Estimates for ideal, clean interfaces

* Li(110) bonded to RuO₂(110) (rutile structure): ML-estimated r2SCAN+rVV10 (remark: this method has passed no lab check, and failed one on pairs that react) work of separation (WoS) 3.53 J/m2
* FeCo(110) (Pm3̄m) grown on PdHg(111) (P4/mmm): ML-estimated r2SCAN+rVV10 work of interfacial separation 2.95 J/m2
* P63/mmc Re(10-10) on P4/mcc TaTe4(110): ML-estimated r2SCAN+rVV10 work of interfacial separation 1.98 J/m2
* Pm-3m NiAl(111) on P6/mmm ZrB2(11-20): ML-estimated r2SCAN+rVV10 work of interfacial separation 3.98 J/m2
* PtSn(101̄0) (P6₃/mmc) grown on SrY₂O₄(001) (Pnma): ML-estimated r2SCAN+rVV10 (remark: this method failed a lab check: work of separation) work of interfacial separation 1 J/m2
* Co₂MnSi(111) (Fm3̄m) grown on Ta₅B₆(010) (Cmmm): ML-estimated r2SCAN+rVV10 work of interfacial separation 5.33 J/m2
* CoAl(110) (Pm3̄m) grown on Sb(011̄5) (R3̄m): ML-estimated r2SCAN+rVV10 work of interfacial separation 1.88 J/m2
* Ga₂O₃(0001) (R3̄c) grown on Pb₂ZrTiO₆(110) (I4mm) [perovskite (100)]: ML-estimated r2SCAN+rVV10 work of interfacial separation 1.93 J/m2